crystal  space group  theory  m$_e$* [m_e]
RbAgSO$_3$  P$\bar{3}$m1  ML-r²SCAN  0.89
Ca$_3$Sn$_2$Ge$_5$O$_{16}$  P3m1  ML-r²SCAN  0.59
C$_{14}$H$_{14}$O$_3$P$_2$S  P$\bar{1}$  ML-r²SCAN+rVV10  6.2
K2TiI2Br2F2  Cmcm, no. 63  ML-r²SCAN+rVV10  4.3
C2H2AgN3  P-1  ML-r²SCAN+rVV10  1.43
Ca$_3$Sn$_2$Sb$_2$Te$_2$  P2$_1$3  ML-r²SCAN+rVV10  1.11
Hf$_{11}$H$_{32}$C$_{33}$O$_2$  P$\bar{1}$  ML-r²SCAN  2.9
Be$_2$GeO$_4$  Pmn2$_1$  ML-r²SCAN  0.49
KSc3TiZnCu4S10  C2/m  ML-r²SCAN  1.36
ordered Hf$_{0.25}$Zr$_{0.75}$CN$_2$Cl$_2$  P2  ML-r²SCAN+rVV10  6.4
MnSiAg$_2$TeSe$_3$  I$\bar{4}$2m  ML-r²SCAN  0.201
Ta$_2$SiO$_7$  C2  ML-r²SCAN+rVV10  1.17
CdO6Sr2W  R-3  ML-r²SCAN  2.15
Mg21Cd3As4P12  Ia-3  ML-r²SCAN+rVV10  0.34
La$_4$Bi$_2$H$_6$Br$_3$Cl$_9$  P$\bar{1}$  ML-r²SCAN+rVV10  4.3
Ce$_8$Pt$_2$ZrO$_{20}$  P1  ML-r²SCAN+U  42
Sr$_2$BeSb$_2$  Ibam  ML-r²SCAN+rVV10  0.48
Rb$_2$ZrCdO$_4$  I$\bar{4}$  ML-r²SCAN  0.51
Ge$_5$SnO$_{12}$  C2/m  ML-r²SCAN+U+rVV10  0.271
CsAlTl$_2$Sn$_6$S$_{13}$  Amm2  ML-r²SCAN+rVV10  0.80
LaCoAsO6  C2  ML-r²SCAN+U  13.1
C17H13BrBi4O  P-1  ML-r²SCAN+rVV10  1.92
KZnNdP2O8  Cc  ML-r²SCAN  0.57
Si$_{14}$H$_{18}$Cl$_2$N$_2$Pt  P$\bar{1}$  ML-r²SCAN+rVV10  2.05